Estimates, from a fitted model

ML-estimated melting point [kelvins]:
ZnAsSe: 1239
ZrBr4: 593
CsSr3Ce2Br13: 994
Pb0.9Cd0.1F2: 988
CeC: 2133
Na3P7: 754
SrGeBr6: 622
ZrCs2O3: 1472
MgSi: 1164
CuCdGaSe3: 1228
Co3Al2Se2: 1322
Li2SiZnS4: 1265
HfTb3: 1648
O0.22Se0.78: 482
DyHCl4: 639
Tl3AsO3: 678
AlMg2: 857
WCu8: 1264
Sr7Sn2S11: 1568
SbTeBr: 675
Cs4ICl3: 904
Ge9Pb2N6O6: 1287
I6Na2Se: 562
Sn4Mn7: 1233
orthorhombic Au2Se3 [Fddd, no. 70]: 764
Zn0.04Ni0.96O: 2079
cubic TbRb3Cl6 [Fm-3m, no. 225]: 1091
Eu0.1Pr0.9B5.87: 2854
Al11Ho: 1109
CeNaK3I7: 799
Fe2MnGe4: 1134
NaCSO: 629